Estimates, from a fitted model

Columns: ML-estimated high-frequency dielectric constant; ML-estimated thermal conductivity κ [W/(m K)]
orthorhombic Y₂HO₅ (No. 59) is 3.53 2.98
SiRh₄Se₈ is 15.5 2.07
Rb₅Pd₂I₁₂Cl is 6.2 0.52
Hf₃GaN₅ is 7.5 6.3
RbCr₃Hg₃Se₈ is 9.1 0.69
orthorhombic SmCrSe₃ (No. 62) is 11.9 1.39
Ca₇GaO₁₂ is 3.30 2.56
Pb₀.₄₈Sn₀.₅₂Te is 40.0 1.93
Dy₃CoGaSe₇ is 7.3 0.98
K₃Eu₀.₃Fe₀.₇Cl₆ is 2.72 1.09
cubic Ga₀.₀₆B₀.₉₄P (No. 216) is 8.6 147
Ca₀.₇₁Eu₀.₂₉ZrO₃ is 4.11 2.59
Ge₅Sb₁₂Se₂₅S is 15.0 0.67
Al₀.₆In₀.₄N is 4.86 22.0
CoZrO₃ is 4.48 4.49
KCaBr₃ is 2.79 0.98